MnCo20Al2B6 [F-43m] by ML-r2SCAN, quasi-harmonic to first order → direction-averaged linear expansion coefficient αL(300 K) computed with the r2SCAN functional 12 ppm/K
La2Ag2O2TeSe [#99], Ni substituting for La (Ni_{La}) by ML-DD-RSH-CAM (remark: further charges may be stable) → ε(+/0) − Ev 0.0 eV
Y3Ga3Ag2Pt3 [#194], neutral Pt-site vacancy (V_{Pt}), Pt-rich conditions by ML-r2SCAN meta-GGA → formation energy E_f 2.4 eV
non-crystalline silicon tungsten niobium oxide (W/(Si+W+Nb) = 0.23, Nb/(Si+W+Nb) = 0.2) by ML-r2SCAN with HSE06's shift (remark: a learned potential made the glass; this method failed a lab check) → predicted optical band gap (Tauc) 4.4 eV
Au(110)/MgTe2(110) contact, lattice match 2 by ML-r2SCAN+rVV10 with HSE06 band edges (remark: this method failed a lab check) → n-type Schottky barrier 0.9 eV
amorphous Ga52Pt25Al23 by ML-r2SCAN meta-GGA (remark: a learned potential made the glass) → gravimetric density 8.6 g/cc
La6CO2N3 [#12] by ML-r2SCAN+rVV10 → elastic shear modulus 69 GPa
La20Sb9Rh6Cl3F2 [#71] by ML-r2SCAN+rVV10 → E_form -1.5 eV/atom
Fe3IrAl4 [#47], (001) surface by ML-r2SCAN meta-GGA → surface formation energy 2.0 J/m²
Nb(110) on V-ended V3Si(001) (A15 structure) by ML-r2SCAN+rVV10 (remark: this method failed a lab check) → ideal work of separation 4.4 J/m²
non-crystalline magnesium titanium aluminum oxide (Ti/(Mg+Ti+Al) = 0.17, Al/(Mg+Ti+Al) = 0.15) by ML-r2SCAN+rVV10 (remark: a learned potential made the glass) → E 125 GPa
Ho3BP [#221], (110) surface by ML-r2SCAN meta-GGA → vacuum work function 2.7 eV
Nb2Te3P2Se3O25 [#12] by ML-G0W0 with spin-orbit coupling → predicted band-gap energy 4.6 eV
LaY7V8O32 [#82] by ML-r2SCAN meta-GGA → static dielectric constant ε0 16
α-Ga2O3(0001) with a Ti2Pd3 overlayer by ML-r2SCAN meta-GGA → areal energy density of the interface -2.0 J/m²
Cu5Bi2O8 [#1] by ML-r2SCAN meta-GGA → bulk modulus K 69 GPa